Throughout this document, values are a machine-learned model's estimates of what the named functional would produce, not calculations or measurements. Some random noise has been added.

With the ML-predicted HSE06 functional, the total binding energy (neutral cluster relative to all its separate neutral parts, positive if bound) for the InCV cluster in silicon works out to about 2.8 eV.
The work of adhesion (energy per area to part the interface into relaxed surfaces, leaving the impurity where the energy is lower) that ML-predicted r2SCAN assigns to the interface between In(101) and NbB(010) (CrB structure) containing O at 0.50 monolayer coverage (remark: not checked against measurements) is about 1.5 J/m².
With the ML-predicted r2SCAN functional, the interface segregation energy for one vanadium atom in an interstitial position at the junction of amorphous Ta0.9Nb0.1O2.5 and Si(001) (remark: an idealized interface; a learned potential made the glass) works out to 0.4 eV.
As for interstitial Sc where amorphous Y0.6B0.4O1.5 meets Si(001) (remark: an idealized interface; a learned potential made the glass), the dopant segregation energy (positive if the dopant prefers the semiconductor interior to every interface site) with ML-predicted r2SCAN comes out at -2.1 eV.
Based on ML-predicted HSE06, the binding energy for Be at a site normally held by Zr and one B atom in place of a host Zr atom side by side in Hf0.5Zr0.5O2 in hafnia's polar orthorhombic form, with Hf and Zr in alternate (001) planes (remark: all defects neutral) is estimated at 0.2 eV.
For the nearest-neighbour pair of Ga at a site normally held by Ge and a single W atom replacing Ge in SiGe, ML-predicted HSE06 gives the neutral complex binding energy as -0.1 eV.
For Ta(110) bonded to corundum-type Al2O3(11-20) with 2.8 S atoms per square nanometre in between (remark: this method failed a lab check: a work of adhesion's change between two substrates), ML-predicted r2SCAN+rVV10 gives the work of separation (relaxed, with the impurity staying on whichever surface gives the lower energy) as 1.2 J/m².
The defect-defect binding energy for the first-neighbour pair formed by interstitial O and an extra Ag atom between lattice sites in ZnSe (remark: all defects neutral), according to ML-predicted HSE06, is 2.3 eV.
ML-predicted r2SCAN+rVV10 predicts the work of adhesion (energy per area to part the interface into relaxed surfaces, leaving the impurity where the energy is lower) for the W(110)/Co-ended FeSi-type CoSi(111) boundary decorated with 3.0 atoms of Cl per square nanometre (remark: this method has passed no lab check, and failed one on pairs that react) to be 2.1 J/m².
